Neither calculated nor measured, every value below is a machine-learned model's estimate of what the named method would find. Some random noise has been added.

Using ML-estimated r2SCAN, we find that the segregation energy (dopant energy at the best interface site minus that inside the semiconductor) for the Ta interstitial at the TaB2/Si(001) interface (remark: an idealized interface) is -2.8 eV.
For Be at a site normally held by Ge at an interface site in the Ta (bcc)/Ge(111) stack (remark: an idealized interface), we find the ML-estimated r2SCAN segregation energy (negative when the best interface site is more stable than a site inside the semiconductor) to be 0.2 eV.
Method: ML-estimated r2SCAN; property: best-site segregation energy; structure: an interface between ScPd2Ga (relaxed from COD 1523491) and Si(001) containing one Pt atom in an interstitial position (remark: an idealized interface); value: -1.7 eV.
What does ML-estimated r2SCAN give for the segregation energy (best interface site versus semiconductor bulk, negative values favour pile-up) of Mg on a host lattice site at the Nb3Ge (A15)/Si(111) interface (remark: an idealized interface)? -3.5 eV.
Note on the C-on-Si substitution at the interface between ScGa and SiGe(001) (remark: an idealized interface): interfacial dopant segregation energy with ML-estimated r2SCAN is about 0.32 eV.
The ML-estimated r2SCAN result for the interface segregation energy (lowest-energy interface site minus semiconductor bulk site) of substitutional Sn on the Si site at the plane of contact between LaGe and Si(110) (remark: an idealized interface) is -1.10 eV.
In the ML-estimated r2SCAN description of a single Pt interstitial at the interface between amorphous Lu0.8Nb0.2O1.7 and Ge(001) (remark: an idealized interface; a learned potential made the glass), the interfacial segregation energy (energy at the preferred interface site, taking the semiconductor interior as zero) is -0.5 eV.
The ML-estimated r2SCAN prediction for the energy of segregation (dopant at the optimal interface site minus dopant in the semiconductor) of a single Bi atom replacing Si at the interface of ZrVSi on Si(001) (remark: an idealized interface) is -0.7 eV.
The ML-estimated r2SCAN result for the best-site segregation energy of interstitial Ag at the interface of Si(110) with an overlayer of Sr5Ge3 (remark: an idealized interface) is -2.8 eV.
This section concerns the TiPt3/Si(001) interface with the C-on-Si substitution (remark: an idealized interface), whose bulk-to-interface segregation energy in ML-estimated r2SCAN is about -0.7 eV.
We report the ML-estimated r2SCAN best-site segregation energy (interface minus semiconductor interior) for the O_i defect in the interfacial region of Mg/Si(110) (remark: an idealized interface) as -1.9 eV.
The ML-estimated r2SCAN value of the dopant segregation energy (positive if the dopant prefers the semiconductor interior to every interface site) for one Mn atom in an interstitial position where ScNiSi (relaxed from COD 1523283) meets Si(111) (remark: an idealized interface) is -1.2 eV.
The interface segregation energy (referenced to the dopant inside the semiconductor, negative if the best interface site attracts it) that ML-estimated r2SCAN assigns to the Sb-on-Si substitution at the SiGe(001) face beneath a layer of amorphous La0.9Ga0.1O1.5 (remark: an idealized interface; a learned potential made the glass) is -0.3 eV.
With ML-estimated r2SCAN, the segregation energy (best interface site versus semiconductor bulk, negative values favour pile-up) for substitutional B placed at the Ni-on-SiGe(110) interface (remark: an idealized interface) is -1.19 eV.
For the segregation energy (energy change on moving the dopant from inside the semiconductor to its most stable interface site) of the RhSi (FeSi type)/Si(110) interface with substitutional Be on the Si site (remark: an idealized interface), ML-estimated r2SCAN yields -2.4 eV.
Next is an extra Li atom between lattice sites located at the SiGe(001)/amorphous Hf0.9Si0.1O1.45N0.36 boundary (remark: an idealized interface; a learned potential made the glass), where ML-estimated r2SCAN puts the segregation energy (best interface site versus semiconductor bulk, negative values favour pile-up) at -2.4 eV.
